1. Cs2KInH6 (Fm-3m, cubic): ML-r2SCAN shifted to the HSE06 gap real refractive index (589 nm) 1.88
2. Hg3PCl3 (Pm): ML-r2SCAN+rVV10 shifted to the HSE06 gap real refractive index (589 nm) 2.59
3. Rb7O2BrCl2 (Imm2, orthorhombic): ML-r2SCAN+rVV10 shifted to the HSE06 gap real refractive index (589 nm) 1.68
4. Na5Nb6O18 (P1): ML-r2SCAN shifted to the HSE06 gap real refractive index (589 nm) 2.22